Machine-learned estimates follow: all values approximate what the named method would give, and none is a calculation or measurement. Some random noise has been added.

In the ML-predicted HSE06 description of substitutional As on the Cd site as a nearest neighbour of the Ni interstitial in CdTe (remark: all defects neutral), the binding energy is about 1.2 eV.
For Au on the Mo sublattice in the first coordination shell of a single Al adatom in monolayer MoSe2 (remark: all defects neutral), the ML-predicted HSE06 defect-pair binding energy is about 3.3 eV.
In this work, the pair binding energy (neutral charge states, negative if unbound) for bulk 2H-WSe2 with Na at an interstitial site sitting right next to the Ag_i defect at the ML-predicted HSE06 level is about 0.7 eV.
If ML-predicted HSE06 is used for the nearest-neighbour configuration of As substituting for Hf and B occupying one Hf site in HfO2 (Pca21), the resulting binding energy (separated minus paired, all defects neutral) is about 4.1 eV.
For the neutral-state binding energy of Sc substituting for Cd and one N atom in place of a host Te atom side by side in CdTe (F-43m), ML-predicted HSE06 yields 2.70 eV.
Q: What is the ML-predicted HSE06 defect binding energy (pair and separate parts all uncharged, positive means bound) for Ca at a site normally held by Al next to substitutional Br on the N site in wurtzite AlN? A: 4.9 eV.
The binding energy obtained with ML-predicted HSE06 for a defect pair in rutile GeO2 with the Co interstitial next to substitutional Sb on the O site (remark: all defects neutral) is 0.9 eV.
The entry for O at a site normally held by F and an interstitial B atom in adjacent positions in the fluorite CaF2 lattice records the ML-predicted HSE06 binding energy (drop in energy from two distant neutral defects to one neutral pair) as 8.53 eV.
If ML-predicted HSE06 is used for F occupying one C site and the vanadium interstitial on neighbouring sites in C (Fd-3m), the resulting defect-pair binding energy (all species neutral, positive for attraction) is 7.75 eV.
We consider the nearest-neighbour configuration of the Mo-on-Hf substitution and the Cd-on-Hf substitution in polar orthorhombic HfO2, for which the ML-predicted HSE06 binding energy (cost of moving the two defects far apart, all species neutral) is 2.31 eV.
For a complex of the Na-on-Si substitution and Co at an interstitial site at nearest-neighbour separation in SiC (P63mc) (remark: all defects neutral), ML-predicted HSE06 gives the binding energy as 3.90 eV.
The neutral complex binding energy for rhombohedral LaAlO3 containing an extra Au atom between lattice sites and substitutional As on the O site as nearest neighbours, according to ML-predicted HSE06, is about 1.8 eV.
Property: binding energy (separated minus paired, all defects neutral); system: the As_Mo substitutional defect and the Te vacancy side by side in monolayer MoTe2; ML-predicted HSE06 value: 1.9 eV.
In the case of the Ru_i defect and Au on the W sublattice side by side in bulk 2H-WSe2, the pair binding strength (energy by which the neutral pair lies below its separate neutral constituents) from ML-predicted HSE06 is 2.1 eV.
The neutral complex binding energy that ML-predicted HSE06 assigns to Pt at an interstitial site with the Br-on-C substitution as its nearest neighbour in 4H-SiC is 1.7 eV.
Applied to the nearest-neighbour pair of O at an interstitial site and Pt occupying one Ge site in quartz-type GeO2, ML-predicted HSE06 gives the binding energy (neutral pair relative to its separate neutral parts, positive if bound) as 1.6 eV.
Checked the ML-predicted HSE06 defect binding energy (pair and separate parts all uncharged, positive means bound) for an extra Na atom between lattice sites next to the Cr-on-B substitution in cubic BN and got 1.7 eV.
